Surrogate-model predictions

Task: estimate the ML-estimated r2SCAN+rVV10 result for P63/mmc MnAs(10-10) on Pm-3m VIr3(100).
Answer: separation work 3.52 J/m²

Task: estimate the ML-estimated r2SCAN+rVV10 result for Pm-3m PbTiO3(100) on P63/mmc CuAlO2(10-10).
Answer: separation work 1.07 J/m²

Task: estimate the ML-estimated r2SCAN+rVV10 result for Ag(111)/WB(110) (α-MoB structure) (remark: this method has passed no lab check, and failed one on pairs that react).
Answer: ideal work of separation (W_sep) 2.2 J/m²

Task: estimate the ML-estimated r2SCAN+rVV10 result for orthorhombic Ag3Sn(100) on face-centered cubic Pb(111).
Answer: separation work 1.3 J/m²

Q: What does ML-estimated r2SCAN+rVV10 give for γ-Ni(111) on hexagonal Zr5Al3C(0001)?
A: The separation work is 4.02 J/m².

Task: estimate the ML-estimated r2SCAN+rVV10 result for hexagonal TaB2(0001) on ilmenite-type CaSnO3(10-14) (remark: this method failed a lab check: work of separation).
Answer: separation work 2.72 J/m²

Task: estimate the ML-estimated r2SCAN+rVV10 result for cubic Laves phase NdMg2(110) on rhombohedral TlBiS2(10-14) (remark: this method failed a lab check: work of separation).
Answer: separation work 1.99 J/m²

Q: What does ML-estimated r2SCAN+rVV10 give for Al(111)/W2C(101) (ζ-Fe2N structure) (remark: this method has passed no lab check, and failed one on pairs that react)?
A: The ideal work of separation (W_sep) is 3.4 J/m².

Task: estimate the ML-estimated r2SCAN+rVV10 result for hexagonal Mg(10-11) on tetragonal AgGaSe2(101) (remark: this method failed a lab check: work of separation).
Answer: separation work 1.19 J/m²

Q: What does ML-estimated r2SCAN+rVV10 give for Os(0001) on HfSi2(111) (C49 structure) (remark: this method has passed no lab check, and failed one on pairs that react)?
A: The ideal work of separation (W_sep) is 4.47 J/m².

Task: estimate the ML-estimated r2SCAN+rVV10 result for Pm-3n V3Sn(100) on Pm-3m TlCl(110) (remark: this method failed a lab check: work of separation).
Answer: separation work 1.15 J/m²

Task: estimate the ML-estimated r2SCAN+rVV10 result for Be(0001)/NaTaO3(120) (orthorhombic perovskite structure) (remark: this method failed a lab check: a work of adhesion's change between two substrates).
Answer: ideal work of separation (W_sep) 0.7 J/m²